Values estimated by a neural network for known or invented materials (not simulated directly):

ML-r²SCAN run on Ba7Pt(BO3)6 (R-3) finished: ε(0) = 10.9
ML-r2SCAN+rVV10 with HSE06 band edges run on monolayer PtTe2 on a RuAl(110) electrode (remark: this method failed a lab check) finished: n-type barrier height = 0.96 eV
ML-r²SCAN run on Sr4TiN4 (P-1), at a temperature of 300 K finished: isotopically pure lattice thermal conductivity = 2.47 W/m·K
ML-r²SCAN run on amorphous SiO2–HfO2 dielectric stack incorporating a layer of Rb–V–O with cation fractions of 50% Rb and 50% V (remark: a learned potential made the glass; this method failed a lab check; the HfO2 is largely crystalline) finished: Vth change = -1.223 V
ML-r2SCAN+rVV10 run on monolayer h-BN on a Co(0001) electrode finished: rigid work of separation = 0.86 J m-2
ML-r²SCAN run on AlGaAs2(001) covered by Zr2Cu finished: γ_int = -0.59 J m-2
ML-DD-RSH-CAM run on SrMgZnF6 (P-31c), F vacancy (VF) (remark: further charges may be stable) finished: charge-state transition level (0/−1) referenced to the VBM = 9.34 eV
ML-r2SCAN+U run on TlVO3 (Pma2), (001) slab finished: surface energy = 0.24 J m-2
ML-r2SCAN+rVV10 run on Pd(001) on NaCl(001) (rock salt structure) (remark: this method failed a lab check) finished: interfacial work of separation = 0.63 J m-2
ML-r2SCAN+rVV10 with HSE06 band edges run on Fm-3m Pt(111) on Pnnm CuAs2(010), fit 3 (remark: this method failed a lab check) finished: n-type barrier height = 0.63 eV
ML-r²SCAN run on Sr2Rh2Ga (Immm) finished: rigidity modulus = 28.7 GPa
ML-r2SCAN+rVV10 run on film of orthorhombic PtSi(011) on cubic CdF2(110) (remark: this method failed a lab check) finished: interfacial work of separation = 1.59 J m-2
ML-r²SCAN run on C6H10NO5P (P-1) finished: predicted bandgap = 3.91 eV
ML-r2SCAN with HSE06 band edges run on ordered Mg0.75Zn0.25S (P-43m), Co at the Zn position (CoZn) (remark: further charges may be stable) finished: charge-state transition level (+1/0) referenced to the VBM = 0.64 eV
ML-r²SCAN run on glassy Al0.33Sr0.32Si0.21Ta0.14O1.585 (remark: a learned potential made the glass) finished: static dielectric constant = 9.8
ML-r²SCAN run on RuBe4Ge (F-43m) finished: bulk modulus = 181 GPa
ML-r2SCAN with HSE06 band edges run on cuspidine (Ca4Si2O7F2), N at the O position (NO), growth conditions giving the lowest defect formation energy (remark: further charges may be stable) finished: energy of defect formation with the Fermi level at the gap centre = 1.46 eV
ML-r²SCAN run on BaSrMg2F8 (I-4) (remark: without LO-TO splitting) finished: highest phonon wavenumber at q = 0 (without LO–TO splitting) = 525 1/cm
ML-r2SCAN+rVV10 run on Ca2Cd2As3 (C2/m) finished: mh = 0.37 m_0
ML-r2SCAN+U run on BaSrNbFeO6 (Pmc21) finished: electron effective mass m* = 2.23 m_0
ML-r²SCAN run on YbGe6Te7Mo4Au (R-3m) finished: intrinsic resistivity at 300 K = 128 μΩ·cm
ML-r2SCAN+rVV10 run on glassy Ta0.42Bi0.25Ti0.21La0.12O2.025 (remark: a learned potential made the glass) finished: density (d) = 7.29 g/cm^3
ML-r2SCAN+rVV10 run on glassy Si0.65Zn0.35O1.65 (remark: a learned potential made the glass) finished: density (d) = 3.04 g/cm^3
ML-r²SCAN run on glassy Ge0.64Sc0.2Ta0.09Ti0.07OxNy (N/(N+O) = 0.31) (remark: a learned potential made the glass) finished: energy of formation per atom = -1.98 eV per atom